Ra₂RuO₂Se₂ (001) in C2/m, from the bulk band edges; ML-HSE06; ionization potential: 3.91 eV
Li₂HgI₄ (211) in I-4, from the bulk band edges; ML-HSE06; ionization potential: 7.05 eV
Lu₂Se₃ (110) in Ia-3, from the bulk band edges; ML-r2SCAN+rVV10; ionization potential: 5.80 eV
PrSO₄Br (001) in P-1, from the bulk band edges; ML-r²SCAN (remark: 4f levels left out); ionization potential: 8.02 eV
RaTi₂O₆ (0001) in P-31m, from the bulk band edges; ML-r²SCAN; ionization potential: 3.72 eV
LuSeF (100) in P4/nmm, from the bulk band edges; ML-HSE06; ionization potential: 5.67 eV
Rb₃Bi₂Br₉ (0001) in P-3m1, from the bulk band edges; ML-r2SCAN+rVV10; ionization potential: 6.32 eV
C₇H₆ClNO (03-1) in P1, from the bulk band edges; ML-r²SCAN; ionization potential: 5.90 eV